amorphous S79Sr21 oxide
functional: ML-DFT (r2SCAN)
remark: a learned potential made the glass
formation energy E_f: -2.27 eV atom⁻¹

glassy Si₀.₃₈Y₀.₃₁Ti₀.₁₇Al₀.₁₄O₀.₉₆₃N₀.₅₄₂
functional: ML-DFT (r2SCAN)
remark: a learned potential made the glass
formation energy E_f: -2.56 eV atom⁻¹

glassy 81GeO₂–19TiO₂ (mol%)
functional: ML-DFT (r2SCAN)
remark: a learned potential made the glass
formation energy E_f: -2.27 eV atom⁻¹

glassy 91.9SiO₂–8.1Ta₂O₅ (mol%)
functional: ML-DFT (r2SCAN)
remark: a learned potential made the glass
formation energy E_f: -2.93 eV atom⁻¹

glassy Se₈Ga₁₉S₇₃
functional: ML-r²SCAN+D3
remark: a learned potential made the glass
formation energy E_f: -0.22 eV atom⁻¹

glassy Si₅₇Se₂₂S₂₁
functional: ML-r²SCAN+D3
remark: a learned potential made the glass
formation energy E_f: -0.32 eV atom⁻¹

glassy 68Y₂O₃–32Sc₂O₃ (mol%)
functional: ML-DFT (r2SCAN)
remark: a learned potential made the glass
formation energy E_f: -3.47 eV atom⁻¹

glassy As₄₆Si₆Se₃₅S₁₃
functional: ML-r²SCAN+D3
remark: a learned potential made the glass
formation energy E_f: -0.08 eV atom⁻¹

glassy 69.3SiO₂–16.3La₂O₃–14.4Sc₂O₃ (mol%)
functional: ML-DFT (r2SCAN)
remark: a learned potential made the glass
formation energy E_f: -3.31 eV atom⁻¹

glassy Ge₁₇As₁₀Se₅₅Te₁₈
functional: ML-r²SCAN+D3
remark: a learned potential made the glass
formation energy E_f: -0.07 eV atom⁻¹

glassy Sb₁₄Ge₂₄Si₁₃S₄₉
functional: ML-r²SCAN+D3
remark: a learned potential made the glass
formation energy E_f: -0.30 eV atom⁻¹

amorphous La71As24Ti5 oxide
functional: ML-DFT (r2SCAN)
remark: a learned potential made the glass
formation energy E_f: -3.19 eV atom⁻¹

glassy Ga₂₂Ge₄S₇₄
functional: ML-r²SCAN+D3
remark: a learned potential made the glass
formation energy E_f: -0.31 eV atom⁻¹

glassy 62.9SiO₂–22.9MgO–10.3La₂O₃–4Al₂O₃ (mol%)
functional: ML-DFT (r2SCAN)
remark: a learned potential made the glass
formation energy E_f: -3.10 eV atom⁻¹

glassy 72.4SiO₂–19.5SrO–8.1Y₂O₃ (mol%)
functional: ML-DFT (r2SCAN)
remark: a learned potential made the glass
formation energy E_f: -3.14 eV atom⁻¹

glassy Al₀.₅₇Si₀.₄₃O₀.₉₆₇N₀.₄₉₈
functional: ML-DFT (r2SCAN)
remark: a learned potential made the glass
formation energy E_f: -2.32 eV atom⁻¹

amorphous Si80Al14Mg6 oxide
functional: ML-DFT (r2SCAN)
remark: a learned potential made the glass
formation energy E_f: -2.93 eV atom⁻¹

amorphous Si56Al26Sc18 oxynitride with 23% N
functional: ML-DFT (r2SCAN)
remark: a learned potential made the glass
formation energy E_f: -2.62 eV atom⁻¹

glassy As₁₀Ga₁₆Se₅₅S₁₉
functional: ML-r²SCAN+D3
remark: a learned potential made the glass
formation energy E_f: -0.20 eV atom⁻¹

glassy Si₀.₅₇La₀.₄₃O₁.₃₆₅N₀.₂₈
functional: ML-DFT (r2SCAN)
remark: a learned potential made the glass
formation energy E_f: -2.96 eV atom⁻¹

glassy Sb₈Te₅S₅₇Se₃₀
functional: ML-r²SCAN+D3
remark: a learned potential made the glass
formation energy E_f: 0.06 eV atom⁻¹

glassy Sb₂₉Si₅Se₆₆
functional: ML-r²SCAN+D3
remark: a learned potential made the glass
formation energy E_f: -0.19 eV atom⁻¹

glassy 80.2GeO₂–8.4Sc₂O₃–6.6Al₂O₃–4.8La₂O₃ (mol%)
functional: ML-DFT (r2SCAN)
remark: a learned potential made the glass
formation energy E_f: -2.51 eV atom⁻¹

glassy 28.2La₂O₃–47.3SiO₂–24.4Ta₂O₅ (mol%)
functional: ML-DFT (r2SCAN)
remark: a learned potential made the glass
formation energy E_f: -3.26 eV atom⁻¹